Machine-learning estimates, not calculations

Within estimated r2SCAN+rVV10, TiSe (10-10) with a Ti5Te4 (110) overlayer is found to have an ideal work of separation (W_sep) of 0.35 J/m². Pt (001)/β-gallia-type Ga2O3 (010) was studied in estimated r2SCAN+rVV10 (remark: this method failed a lab check: a work of adhesion's change between two substrates), where its separation work equals 1.97 J/m². Within estimated r2SCAN+rVV10, Ba2ZnN2 (101) with a hexagonal CdS (10-10) overlayer is found to have an ideal work of separation (W_sep) of 1.2 J/m². Ti3AlC2 (0001) with a Mo2B (101) overlayer was studied in estimated r2SCAN+rVV10, where its ideal work of separation (W_sep) equals 4.74 J/m². Within estimated r2SCAN+rVV10, TaAs (001) with an Al (111) overlayer is found to have an ideal work of separation (W_sep) of 4 J/m². Ru (0001)/CaMoO4 (112) was studied in estimated r2SCAN+rVV10 (remark: this method failed a lab check: a work of adhesion's change between two substrates), where its separation work equals 1.03 J/m². Within estimated r2SCAN+rVV10, NaBr (100) with a RuTe2 (100) overlayer is found to have an ideal work of separation (W_sep) of 0.23 J/m². K2PtCl6 (111) with a rhombohedral InSe (0001) overlayer was studied in estimated r2SCAN+rVV10, where its ideal work of separation (W_sep) equals 0.24 J/m². t-ZrO2 (100) with a HfGeO4 (001) overlayer was studied in estimated r2SCAN+rVV10, where its ideal work of separation (W_sep) equals 2.5 J/m². Within estimated r2SCAN+rVV10, NiB (010) with a Mo3Si (100) overlayer is found to have an ideal work of separation (W_sep) of 3.68 J/m². KErTe2 (10-11) with a MgAl2C2 (0001) overlayer was studied in estimated r2SCAN+rVV10, where its ideal work of separation (W_sep) equals 0.4 J/m². Within estimated r2SCAN+rVV10, Pm-3m TmMg(100) on Pm-3m YbHg(100) is found to have an ideal work of separation (W_sep) of 2.83 J/m². TmAu (111) with an YNi2 (111) overlayer was studied in estimated r2SCAN+rVV10, where its ideal work of separation (W_sep) equals 3.26 J/m². Within estimated r2SCAN+rVV10, WSe2 (0001) with a Pd3P2S8 (0001) overlayer is found to have an ideal work of separation (W_sep) of 0.15 J/m². Within estimated r2SCAN+rVV10, SrHCl (001) with a LaOF (101) overlayer is found to have an ideal work of separation (W_sep) of 0.33 J/m². Within estimated r2SCAN+rVV10, Fm-3m Th(100) on P-3m1 Nd2O2S(0001) (remark: this method failed a lab check: work of separation) is found to have an ideal work of separation (W_sep) of 1.52 J/m². Ta3Al2C (100) with an Y2C (10-14) overlayer was studied in estimated r2SCAN+rVV10, where its ideal work of separation (W_sep) equals 3 J/m². Within estimated r2SCAN+rVV10, AgAlS2 (110) with a TaC (100) overlayer (remark: this method failed a lab check: work of separation) is found to have an ideal work of separation (W_sep) of 0.91 J/m². InSe (0001) (P6_3/mmc) with a Pd (111) overlayer was studied in estimated r2SCAN+rVV10 (remark: this method failed a lab check: work of separation), where its ideal work of separation (W_sep) equals 1.05 J/m². AlInAs2 (100) [zincblende (110)] with a NaHF2 (01-12) overlayer was studied in estimated r2SCAN+rVV10, where its ideal work of separation (W_sep) equals 0.58 J/m². Within estimated r2SCAN+rVV10, hexagonal Si3N4 (10-10) with a MoSi2 (101) overlayer (remark: this method failed a lab check: work of separation) is found to have an ideal work of separation (W_sep) of 2.47 J/m². Within estimated r2SCAN+rVV10, FeAl3Si2 (100) with a CoGa3 (001) overlayer is found to have an ideal work of separation (W_sep) of 2.67 J/m². P4/mmm TaRu(101) on P63mc CdSe(10-10) was studied in estimated r2SCAN+rVV10 (remark: this method failed a lab check: work of separation), where its ideal work of separation (W_sep) equals 1.7 J/m². CaMg2Sb2 (0001) with a PbF2 (110) overlayer was studied in estimated r2SCAN+rVV10, where its ideal work of separation (W_sep) equals 0.99 J/m². NiF2 (100) with a ZnSiAs2 (110) overlayer was studied in estimated r2SCAN+rVV10, where its ideal work of separation (W_sep) equals 0.33 J/m². Within estimated r2SCAN+rVV10, Cu2CdSiTe4 (001) with a MgSe (100) overlayer is found to have an ideal work of separation (W_sep) of 0.37 J/m². Na (110) with a TiSi2 (010) (Cmcm) overlayer was studied in estimated r2SCAN+rVV10, where its ideal work of separation (W_sep) equals 1.48 J/m². I4/mmm ZrH2(101) on P4/nmm LaOBr(001) was studied in estimated r2SCAN+rVV10 (remark: this method failed a lab check: work of separation), where its ideal work of separation (W_sep) equals 0.39 J/m². Within estimated r2SCAN+rVV10, NdZn (110) with a Bi (01-12) overlayer is found to have an ideal work of separation (W_sep) of 1.68 J/m². Within estimated r2SCAN+rVV10, BaSiO3 (001) with a PtSi (011) overlayer (remark: this method failed a lab check: work of separation) is found to have an ideal work of separation (W_sep) of 1.45 J/m². hexagonal C (0001) with a Sb (01-15) overlayer was studied in estimated r2SCAN+rVV10, where its ideal work of separation (W_sep) equals 0.23 J/m². Within estimated r2SCAN+rVV10, IrO2 (101) with a Ta2AlC (0001) overlayer is found to have an ideal work of separation (W_sep) of 5.83 J/m².